Surrogate-model predictions

We ran ML-predicted r²SCAN+rVV10 on Im-3m K(110) on Fm-3m Co2MnSn(110) and found that its work of separation (WoS) is 1.1 J/m². When In(101)/NaTaO3(120) is calculated with ML-predicted r²SCAN+rVV10 (remark: this method failed a lab check: a work of adhesion's change between two substrates), the interfacial cleavage energy is 0.4 J/m². When orthorhombic TlAgTe(100)/cubic C(100) is calculated with ML-predicted r²SCAN+rVV10, the work of separation (WoS) is 0.7 J/m². We ran ML-predicted r²SCAN+rVV10 on FeB-type ZrGe(001)/β-W(110) and found that its work of separation (WoS) is 4.1 J/m². When monoclinic Pt3Si(10-1)/orthorhombic PtO2(010) is calculated with ML-predicted r²SCAN+rVV10 (remark: this method failed a lab check: work of separation), the work of separation (WoS) is 2.7 J/m². We ran ML-predicted r²SCAN+rVV10 on CuAu(101)/PtSi(111) (remark: this method has passed no lab check, and failed one on pairs that react) and found that its interfacial cleavage energy is 2.3 J/m². When P63/mmc NiSb(0001) on Im-3m W(111) is calculated with ML-predicted r²SCAN+rVV10, the work of separation (WoS) is 4.3 J/m². When rhombohedral Ga2O3(01-12)/monoclinic LaNbO4(110) is calculated with ML-predicted r²SCAN+rVV10, the work of separation (WoS) is 1.3 J/m². We ran ML-predicted r²SCAN+rVV10 on α-Ga(001)/trigonal BaMg2P2(0001) (remark: this method failed a lab check: work of separation) and found that its work of separation (WoS) is 1.3 J/m². When fcc Ag(100)/β-Mo2N(001) is calculated with ML-predicted r²SCAN+rVV10, the work of separation (WoS) is 2.2 J/m². We ran ML-predicted r²SCAN+rVV10 on δ-Ni2Si(001)/monoclinic Pd5B2(201) and found that its work of separation (WoS) is 3.7 J/m². When orthorhombic TiSi(110)/rhombohedral GeTe(11-20) is calculated with ML-predicted r²SCAN+rVV10 (remark: this method failed a lab check: work of separation), the work of separation (WoS) is 1.3 J/m². We ran ML-predicted r²SCAN+rVV10 on I4/m Ta4N5(100) on Pnnm PtGe2(010) and found that its work of separation (WoS) is 2 J/m². We ran ML-predicted r²SCAN+rVV10 on hexagonal La(0001)/cubic LaPt2(111) and found that its work of separation (WoS) is 2.6 J/m². We ran ML-predicted r²SCAN+rVV10 on tetragonal MnO2(110)/tetragonal Sr2TiO4(110) and found that its work of separation (WoS) is 2.2 J/m². We ran ML-predicted r²SCAN+rVV10 on fcc Cu(100)/pyrochlore La2Sn2O7(100) (remark: this method failed a lab check: work of separation) and found that its work of separation (WoS) is 1.2 J/m². We ran ML-predicted r²SCAN+rVV10 on tetragonal TiAl(110)/orthorhombic BaZnF4(010) (remark: this method failed a lab check: work of separation) and found that its work of separation (WoS) is 0.7 J/m². When cubic BaNbO3(100)/tetragonal Ti4O5(001) is calculated with ML-predicted r²SCAN+rVV10, the work of separation (WoS) is 2 J/m². When bcc Mo(111)/α2-Ti3Al(10-10) is calculated with ML-predicted r²SCAN+rVV10, the work of separation (WoS) is 4.5 J/m². When P4/mmm NbRu(111) on P-3m1 CaMg2As2(10-11) is calculated with ML-predicted r²SCAN+rVV10 (remark: this method failed a lab check: work of separation), the work of separation (WoS) is 2.2 J/m². When NaTl-type LiGa(110)/hexagonal Co(0001) is calculated with ML-predicted r²SCAN+rVV10, the work of separation (WoS) is 2.9 J/m². When P213 PtAl(111) on Fm-3m Co2MnSi(111) is calculated with ML-predicted r²SCAN+rVV10, the work of separation (WoS) is 4.6 J/m². We ran ML-predicted r²SCAN+rVV10 on chalcopyrite MgGeAs2(001)/cubic InAs(100) and found that its work of separation (WoS) is 2.8 J/m². We ran ML-predicted r²SCAN+rVV10 on cubic LaPd3(111)/α-BiTaO4(100) (remark: this method failed a lab check: work of separation) and found that its work of separation (WoS) is 1.6 J/m². We ran ML-predicted r²SCAN+rVV10 on P4/nmm PaAs2(001) on Pm-3m LaPd3(100) and found that its work of separation (WoS) is 3.2 J/m². We ran ML-predicted r²SCAN+rVV10 on Cmcm Pd3Te2(110) on P63/mmc TlInS2(0001) (remark: this method failed a lab check: work of separation) and found that its work of separation (WoS) is 0.8 J/m². We ran ML-predicted r²SCAN+rVV10 on cubic Ti2C(100)/cubic PbSe(100) (remark: this method failed a lab check: work of separation) and found that its work of separation (WoS) is 2.2 J/m². When hexagonal ScB2(0001)/cubic LaTe(100) is calculated with ML-predicted r²SCAN+rVV10, the work of separation (WoS) is 2.7 J/m². When R-3m LiPb(01-12) on Im-3m W(110) is calculated with ML-predicted r²SCAN+rVV10, the work of separation (WoS) is 2.4 J/m². When tetragonal CuAu(101)/tetragonal MgF2(100) is calculated with ML-predicted r²SCAN+rVV10 (remark: this method failed a lab check: work of separation), the work of separation (WoS) is 0.6 J/m². We ran ML-predicted r²SCAN+rVV10 on orthorhombic GeSe(100)/rhombohedral CuAlO2(01-12) and found that its work of separation (WoS) is 0.5 J/m². We ran ML-predicted r²SCAN+rVV10 on P-31c Ti3O(0001) on P6/mmm ThIr5(11-21) and found that its work of separation (WoS) is 5.8 J/m².